Estimates from a network trained on simulations for materials that may not exist (not calculations):

When RuPd3O8 [Immm, #71] is calculated with ML-r²SCAN, the average linear thermal expansivity at T = 300 K is 4.8 ppm/°C. We ran ML-r²SCAN on amorphous La40Ga39Sb21 alloy (remark: a learned potential made the glass) and found that its static relative permittivity εr is 21.9. We ran ML-r²SCAN+rVV10 on the YTe2Se homobilayer (remark: this method failed a lab check) and found that its work of adhesion is 0.387 J/m^2. We ran ML-r²SCAN+rVV10 on Tl18GeSe28 [R3, #146] and found that its E_form is -0.27 eV per atom. We ran ML-r²SCAN on MgZnAl4 [Immm, #71] and found that its shear elastic modulus is 30.0 GPa. When P-3m1 Ti2O(01-11) on P63/mmc MoSe2(0001) is calculated with ML-r²SCAN+rVV10 with HSE06 band edges (remark: this method failed a lab check), the n-SBH is 0.52 eV. We ran ML-r²SCAN on a neutral O vacancy in Sr4Ir2O9 [P-3m1, #164] (O-rich) and found that its defect formation energy is 2.76 eV. When HfSi on top of GaN(0001) is calculated with ML-r²SCAN, the interface energy per unit area is 0.38 J/m^2. We ran ML-r²SCAN+rVV10 on Bi4Cu4O4Cr5 [P4/mmm, #123] and found that its E_form is -0.70 eV per atom. When Pa5Mn2Tl5Co3O25 [R3m] is calculated with ML-r²SCAN+U, the average electron effective mass is 1.92 mₑ. We ran ML-r²SCAN on a CaIr gate electrode on a-HfSiO4 (remark: a learned potential made the glass) and found that its work of adhesion Wad for rigid separation is 2.05 J/m^2. When Y10Mn3Al6Co5 [Imma, #74] is calculated with ML-r²SCAN, the E_form is -0.31 eV per atom.